Machine-learning estimates for possibly hypothetical materials

compound; space group; functional; result
ZrAuAl; P63mc; ML-r2SCAN; E_coh with spin-orbit coupling 4.98 eV atom⁻¹
LaNi2Be5; Immm, #71; ML-r2SCAN; ω_p,min 3.97 eV
Sr4InBi4; P42/nmc, #137; ML-r2SCAN+rVV10; spectral reflectance R(λ) at 550 nm 34.3 %
BaAu4Al2; Cmmm, #65; ML-r2SCAN; volume 21.7 Å³ per atom
GdNiRh; P-62m, #189; ML-r2SCAN; stiffness coefficient c12 106 GPa
LaGeTi6; P4/mmm, #123; ML-r2SCAN; solar absorptance at zero transmittance 40.3 %
KCd2GaSe2S2; Cm, #8; ML-r2SCAN+rVV10; estimated hydrostatic deformation potential of the gap (dE_g/dlnV) -1.64 eV
C11H9F3Ba4O2; P-1, #2; ML-r2SCAN+rVV10; valence-band density-of-states effective mass 8.5 m0